# A fitted model's guesses for possibly hypothetical materials (not calculations)

formula	space group	case	theory	lattice thermal conductivity (c) [W/(m K)]
TiGa10As6Se4S4	Pmm2	at 300 K	ML-r2SCAN	6.8
Ba2OCl2	Ibam	at 300 K	ML-r²SCAN+rVV10	2.10
La2FeZrO6	P3	at 300 K	ML-r2SCAN	2.27
Ba2NiTeO6	R-3m	at 300 K	ML-r²SCAN+U	2.86